* GaAs–ZnTe₀.₃₁₂₅S₀.₆₈₇₅ heterointerface on a (001) GaP substrate: ML-HSE06 with spin–orbit coupling estimated energy gap of ZnS₀.₆₈₇₅Te₀.₃₁₂₅ 2.0 eV
* In0.3125Al0.6875As/AlAs0.3125Sb0.6875 on GaAs(001): ML-HSE06 with spin–orbit coupling estimated energy gap of AlAs₀.₃₁₂₅Sb₀.₆₈₇₅ 0.9 eV
* In₀.₃₁₂₅Ga₀.₆₈₇₅As₀.₈₇₅Sb₀.₁₂₅–MgS heterointerface on a (001) GaAs substrate: ML-HSE06 with spin–orbit coupling estimated energy gap of MgS 4.5 eV
* In0.375Ga0.625As/In0.875Ga0.125As0.8125Sb0.1875 on InAs(001): ML-HSE06 with spin–orbit coupling estimated energy gap of In₀.₈₇₅Ga₀.₁₂₅As₀.₈₁₂₅Sb₀.₁₈₇₅ 0.14 eV